Values estimated by a neural network for materials that may not exist (not calculations).

| Crystal | Symmetry | Case | Method | Remark | Result |
|---|---|---|---|---|---|
| RhCo gate electrode on a-SiO₂ | - | - | ML-r2SCAN | a learned potential made the glass | unrelaxed work of adhesion 0.76 J/m² |
| U3Co7Ni6 | R-3m | - | ML-r2SCAN | - | plasma frequency ωp 2.07 eV |
| Rb2Sb2PdSe5 | Pa-3 | - | ML-r2SCAN+rVV10 | - | predicted E_gap 1.07 eV |
| Hf₈Al₂C₃N₃ | No. 186 | - | ML-r2SCAN | - | predicted E_gap 0.00 eV |
| K₆Cd₂HgI₆Cl₆ | No. 2 | - | ML-HSE06 | - | predicted E_gap 3.00 eV |
| (010)-oriented NaHfSbO₅ surface | No. 9 | - | ML-r2SCAN+rVV10 | - | surface energy σ 1.54 J/m² |
| (0001)-oriented Cs₃Cu₃P₂ surface | No. 166 | from the bulk band edges | ML-HSE06 | - | ionization energy 2.17 eV |
| K₃Y₂PuS₆ | No. 12 | Sb substituting for Pu, under the most favorable growth conditions for the defect | ML-r2SCAN+rVV10 with HSE06 band edges | further charges may be stable | defect formation energy with EF halfway between the VBM and CBM 0.63 eV |
| Ga gate electrode on a-HfSiO₄ | - | - | ML-r2SCAN | a learned potential made the glass; this method failed a lab check | metal gate effective work function 4.26 eV |
| Lu3HfTi3AlTe12Cl4 | P-3m1 | - | ML-r2SCAN+D4 | - | predicted E_gap 0.19 eV |
| Mg₄Al₆O₁₂S | No. 217 | - | ML-r2SCAN | - | bulk modulus B 116 GPa |
| Ag host with Sn solute at T = 650 K | - | - | ML-r2SCAN | - | intergranular segregation free energy -0.14 eV |
| Ge₃Se₄ | No. 19 | - | ML-r2SCAN+rVV10 | - | lattice contribution to the thermal conductivity at 300 K (directional average, single isotope per element, r2SCAN + BTE) 1.25 W/m·K |
| non-crystalline 37Ta₂O₅–63TeO₂ (mol%) | - | - | ML-r2SCAN | a learned potential made the glass | static relative permittivity 21.0 |
| (110)-oriented Nb₃VO₁₀ surface | No. 81 | - | ML-r2SCAN | - | ionization energy 7.77 eV |
| In0.4375Ga0.5625Sb/InP0.6875Sb0.3125 on In0.25Al0.75Sb(001) | - | - | ML-HSE06+SOC | this method failed a lab check | conduction band offset Ec(InP₀.₆₈₇₅Sb₀.₃₁₂₅) − Ec(In₀.₄₃₇₅Ga₀.₅₆₂₅Sb) -0.31 eV |
| (001)-oriented Y₃Ru₃Zn₈ surface | No. 71 | - | ML-r2SCAN | - | vacuum work function 3.54 eV |
| amorphous Si54Ni38P8 oxide | - | - | ML-r2SCAN+rVV10 | a learned potential made the glass | mass density 2.97 g/cm³ |
| Al₀.₀₆₂₅Ga₀.₉₃₇₅P₀.₁₈₇₅Sb₀.₈₁₂₅/In₀.₁₈₇₅Al₀.₅₆₂₅Ga₀.₂₅Sb, strained to GaSb (110) | - | - | ML-HSE06+SOC | this method failed a lab check | valence band offset Ev(Al₀.₀₆₂₅Ga₀.₉₃₇₅P₀.₁₈₇₅Sb₀.₈₁₂₅) − Ev(In₀.₁₈₇₅Al₀.₅₆₂₅Ga₀.₂₅Sb) 0.06 eV |
| Ta₂B/CdZnTe₂(001) Schottky junction | - | - | ML-r2SCAN | - | interfacial energy γ 1.43 J/m² |
| 2L-WCu₂S₄ | - | - | ML-r2SCAN+rVV10 | this method failed a lab check | interlayer separation energy 0.277 J/m² |
| 2L-TiAs | - | - | ML-r2SCAN+rVV10 | this method failed a lab check | interlayer separation energy 0.417 J/m² |
| a-SiO₂/a-HfO₂ (oxide layer: 75% Ta + 25% Yb) | - | - | ML-r2SCAN | a learned potential made the glass; this method failed a lab check; the HfO2 is largely crystalline | threshold-voltage change (ΔVTH) -0.117 V |
| KNaMn₂As₂ | No. 1 | T = 300 K | ML-r2SCAN | - | lattice thermal conductivity κ_pure of isotopically pure material 2.19 W/m·K |
| Pm-3m AuZn(100) on Pna21 MgGeN2(010) | - | - | ML-r2SCAN+rVV10 | this method failed a lab check | work of interfacial separation 1.94 J/m² |
| (100)-oriented Y₆SnAs₂Te₃ surface | No. 12 | - | ML-r2SCAN+rVV10 | - | vacuum work function 3.29 eV |
| Ca₂MgSr₇Sn₂O₈ | No. 1 | - | ML-r2SCAN+rVV10 | - | formation energy -2.56 eV/atom |
| (110)-oriented Pd₂Sc₅Mo₂ surface | No. 2 | - | ML-r2SCAN | - | surface energy σ 1.44 J/m² |
| SrNi₂Cu₂Mn | No. 65 | - | ML-r2SCAN | - | electron-phonon resistivity at 300 K 16.2 μΩ·cm |
| MgSi₂B₁₂ | No. 8 | - | ML-r2SCAN+rVV10 | - | modulus of rigidity 146 GPa |
| Hf₃Ti₃Fe₁₀ | No. 87 | neutral Ti vacancy, Ti-rich limit | ML-r2SCAN | - | defect formation enthalpy ΔHf 3.06 eV |
| amorphous Y55Al42Zr3 oxide | - | - | ML-r2SCAN | a learned potential made the glass | static relative permittivity 14.7 |